MnSn2O6 [P42/mnm] by ML-r2SCAN meta-GGA -> predicted bandgap 1.43 eV
orthorhombic LaYIr4Si4 [Pmmm] by ML-DFT-LDA -> predicted bandgap 0.00 eV
triclinic Ca3Ti3MnNi3O14 [P1] by ML-r2SCAN+U -> predicted bandgap 1.89 eV
rhombohedral KZr16Ta5Ge10Sb2C8 [R-3m] by ML-r2SCAN meta-GGA -> predicted bandgap 0.00 eV
orthorhombic CaSeO4 [Cmcm] by ML-r2SCAN0 -> predicted bandgap 7.21 eV
IrPdZn4 [C2/m] by ML-r2SCAN meta-GGA -> predicted bandgap 0.00 eV
rhombohedral AsTi(PO4)3 [R-3] by ML-r2SCAN+U+rVV10 -> predicted bandgap 2.96 eV
Na4Np3TiSe8 [R-3m] by ML-r2SCAN meta-GGA -> predicted bandgap 0.00 eV
cubic Mg6TiO8 [Fm-3m] by ML-r2SCAN meta-GGA -> predicted bandgap 4.25 eV
cubic Tb2Co3Ni3 [Pm-3m] by ML-r2SCAN meta-GGA (remark: 4f levels left out) -> predicted bandgap 0.00 eV
triclinic MnGaAlTe4 [P-1] by ML-r2SCAN meta-GGA -> predicted bandgap 0.89 eV
Sn3S7 [P-3m1] by ML-r2SCAN+rVV10 -> predicted bandgap 0.97 eV